Sc₃Ge₂ in R-3, rhombohedral
functional: ML-DFT (r2SCAN)
estimated band-gap energy: 0.0 eV

amorphous Si55Mo45 oxynitride with 12% N
functional: an ML model of a learned potential
specific mass: 3.3 g/cc

PtIrBr7 in R-3
functional: ML-r2SCAN+rVV10
bulk modulus: 23 GPa

Zr₄Sn₅Ge₈Ir₆Rh₄ in P-4, tetragonal
functional: ML-DFT (r2SCAN)
ωp: 2.1 eV

Bi₂(TeO₃)₃ in P2₁/c, monoclinic, neutral Bi vacancy (V_Bi), μ_Bi at the Bi-rich limit
functional: ML-DFT (r2SCAN)
defect formation energy: 6.0 eV

glassy Se-Si-Ge-As (22 at.% Si, 16 at.% Ge and 9 at.% As, balance Se)
functional: ML-r2SCAN+D3
remark: a learned potential made the glass
formation energy: -0.2 eV per atom

LiTi₃OF₃ in P4/nmm, tetragonal
functional: ML-DFT (r2SCAN)
shear modulus: 60 GPa

film of orthorhombic SrZrO₃(010) on cubic Xe(100)
functional: ML-r2SCAN+rVV10 with HSE06 band edges
VBM of SrZrO₃ relative to Xe: 1.8 eV

Ta₅P₆ in P6₃/mcm, hexagonal, P vacancy (V_P) diffusion, path: the easiest
functional: ML-r2SCAN on a learned potential's paths
migration energy barrier: 2.7 eV

(151) Pd₆Cu₅Zn surface in Cmmm, orthorhombic
functional: ML-DFT (r2SCAN)
specific surface energy: 1.7 J/m^2

Cu(111) on C54-type TiSi₂(001)
functional: ML-r2SCAN+rVV10
remark: this method failed a lab check
ideal work of separation: 3.2 J/m^2

Cs₂SiSe₂S in Cmc2₁, orthorhombic
functional: ML-r2SCAN, quasi-harmonic to first order
average linear CTE at 300 K (r2SCAN): 29 10⁻⁶/K

amorphous As37Al29Ta26Ti8 oxynitride with 23% N
functional: ML-DFT (r2SCAN)
remark: a learned potential made the glass
estimated band gap including tail states: 2.5 eV

lithium orthoniobate (Li₃NbO₄) in I4/mmm, tetragonal
functional: ML-r2SCAN+D4
bulk modulus: 129 GPa

Bi6WO12 in R-3
functional: ML-DFT (r2SCAN)
electronic contribution to the dielectric constant: 6.0

La2MgTiN4 in C2/c
functional: ML-DFT (r2SCAN)
effective mass of a hole (m*h): 1.6 mₑ